Bi2GaO6 [P321, no. 150]; ML-r2SCAN; unscreened plasma energy of free electrons 2.3 eV
Li2Pt5Al [Immm, no. 71]; ML-r2SCAN; unscreened plasma energy of free electrons 5.1 eV
TaZn2Cu [Pmmn, no. 59]; ML-r2SCAN; unscreened plasma energy of free electrons 4.1 eV
ScTaNi4Si2 [P4/mmm, no. 123]; ML-r2SCAN; unscreened plasma energy of free electrons 3.6 eV
Zr2Ru5B2Te [P4/mbm, no. 127]; ML-r2SCAN; unscreened plasma energy of free electrons 2.8 eV
Sr5NiAg9Sn6 [Pm, no. 6]; ML-r2SCAN; unscreened plasma energy of free electrons 3.3 eV
Sc11Pd4Zr9 [Cmmm]; ML-r2SCAN; unscreened plasma energy of free electrons 2.3 eV
Ga4Mo2Mn3 [P-3m1]; ML-r2SCAN; unscreened plasma energy of free electrons 2.8 eV